Rough figures, taken from calculations and perturbed at random

When Li interstitial, q = +1 in TiO2 [I41/amd] (anatase) is calculated with approximate HSE06, the activation energy for migration (in all three dimensions) is 0.95 eV.
When the interstitial O atom [-2] in YF3 [Pnma] (orthorhombic) is calculated with approximate HSE06, the diffusion barrier (within the (1 0 0) plane) is 1.11 eV.